Calculated results with some random noise added

- InGaZnO4 [P2/m], Li on Zn's site next to interstitial F, an ordered alloy: approximate HSE06 (remark: Li_Zn–F_i(0) can rearrange into a lower defect; Li_Zn–F_i can rearrange into a lower defect) trap level E<sub>t</sub> − E<sub>v</sub> (0/−) 0.77 eV
- monoclinic ZrO2 [P21/c], Sr on Zr's site next to Ta on Zr's site: approximate HSE06 (remark: the host may rearrange around Sr_Zr–Ta_Zr(+1)) trap level E<sub>t</sub> − E<sub>v</sub> (+/−) 1.2 eV
- 4H-SiC [P6<sub>3</sub>mc, no. 186], scandium–aluminum defect pair (Sc<sub>Si</sub>–Al<sub>Si</sub>): approximate HSE06 trap level E<sub>t</sub> − E<sub>v</sub> (−/2−) 0.93 eV
- monoclinic HfO<sub>2</sub> [P2<sub>1</sub>/c, no. 14], yttrium–yttrium defect pair (Y<sub>Hf</sub>–Y<sub>Hf</sub>): approximate HSE06 (remark: the host may rearrange around Y_Hf–Y_Hf(+1)) trap level E<sub>t</sub> − E<sub>v</sub> (+/0) 0.42 eV
- wurtzite ZnO, vacancy–sodium defect pair (V<sub>Zn</sub>–Na<sub>Zn</sub>): approximate HSE06 (remark: the host may rearrange around Na_Zn–v_Zn(0)) trap level E<sub>t</sub> − E<sub>v</sub> (0/2−) 0.99 eV
- β-Si<sub>3</sub>N<sub>4</sub>, vacancy–silicon defect pair (V<sub>N</sub>–Si<sub>N</sub>): approximate HSE06 trap level E<sub>t</sub> − E<sub>v</sub> (2−/3−) 5.47 eV
- zinc-blende ZnS [F-43m], Al on Zn's site next to Cl on S's site: approximate HSE06 (remark: Al_Zn–Cl_S(+2) is lower with its parts further apart; the host may rearrange around Al_Zn–Cl_S(0)) trap level E<sub>t</sub> − E<sub>v</sub> (2+/0) 2.56 eV
- bixbyite Y<sub>2</sub>O<sub>3</sub>, germanium–fluorine defect pair (Ge<sub>Y</sub>–F<sub>O</sub>): approximate HSE06 (remark: some electrons of F_O–Ge_Y(-4) may be the host's own; the host may rearrange around F_O–Ge_Y(-4)) trap level E<sub>t</sub> − E<sub>v</sub> (2−/4−) 5.78 eV
- bixbyite In<sub>2</sub>O<sub>3</sub> [Ia-3, no. 206], zirconium–nitrogen defect pair (Zr<sub>In</sub>–N<sub>O</sub>): approximate HSE06 (remark: N_O–Zr_In(+5) may not be converged; N_O–Zr_In(+3) has rearranged away from the named sites) trap level E<sub>t</sub> − E<sub>v</sub> (5+/3+) 0.24 eV
- corundum (Al<sub>2</sub>O<sub>3</sub>), chlorine substitutional on oxygen: approximate HSE06 (remark: the host may rearrange around Cl_O(-1)) trap level E<sub>t</sub> − E<sub>v</sub> (+/−) 7.76 eV
- wurtzite GaN, vacancy–carbon defect pair (V<sub>Ga</sub>–C<sub>Ga</sub>): approximate HSE06 trap level E<sub>t</sub> − E<sub>v</sub> (+/0) 0.85 eV
- A-type La<sub>2</sub>O<sub>3</sub>, strontium–fluorine defect pair (Sr<sub>La</sub>–F<sub>O</sub>): approximate HSE06 trap level E<sub>t</sub> − E<sub>v</sub> (+/0) -0.08 eV
- zircon (ZrSiO<sub>4</sub>), phosphorus–lanthanum defect pair (P<sub>Si</sub>–La<sub>Zr</sub>): approximate HSE06 trap level E<sub>t</sub> − E<sub>v</sub> (0/2−) 6.05 eV
- HfZrO4 [Pc], Mg on Hf's site next to interstitial H, an ordered alloy: approximate HSE06 (remark: the host may rearrange around Mg_Hf–H_i(+1)) trap level E<sub>t</sub> − E<sub>v</sub> (+/−) 0.52 eV
- zinc-blende Si<sub>0.5</sub>Ge<sub>0.5</sub>, vacancy–arsenic defect pair (V<sub>Ge</sub>–As<sub>Si</sub>), ordered arrangement of the alloy atoms: approximate HSE06 (remark: As_Si–v_Ge(0) can rearrange into a lower defect; As_Si–v_Ge(-1) can rearrange into a lower defect) trap level E<sub>t</sub> − E<sub>v</sub> (0/−) 0.31 eV
- α-SnO [P4/nmm], In on Sn's site next to a vacancy of O: approximate HSE06 trap level E<sub>t</sub> − E<sub>v</sub> (+/−) 0.79 eV